Formula; Functional; Remark; Energy per unit area required to separate the layers [J m⁻²]
bilayer LaOI; ML-r²SCAN+rVV10; this method failed a lab check; 0.257
bilayer ReSeS; ML-r²SCAN+rVV10; this method failed a lab check; 0.333
two-layer V3Te4; ML-r²SCAN+rVV10; this method failed a lab check; 0.350
two-layer MnSb2F12; ML-r²SCAN+rVV10; this method failed a lab check; 0.279